These calculated values have been blurred a little, so none is exact

formula & symmetry & system & method & remark & result \\
\hline
AlAs & - & O-for-As substitution & approximate HSE06 & - & (0/-) acceptor level below the conduction band 0.31 eV \\
rhombohedral LaAlO3 & - & Ca-for-La substitution complexed with a N-for-O substitution & approximate HSE06 & Ca_La–N_O(+6) may not be converged; Ca_La–N_O(+5) may not be converged & (6+/5+) transition level below the conduction band 5.29 eV \\
bixbyite In2O3 & Ia-3, No. 206 & C-for-O substitution & approximate HSE06 & the host may rearrange around C_O(+4) & (4+/2+) transition level below the conduction band 0.17 eV \\
hexagonal La2O3 & - & N-for-O substitution complexed with a Si-for-La substitution & approximate HSE06 & - & (0/2-) transition level below the conduction band -0.23 eV \\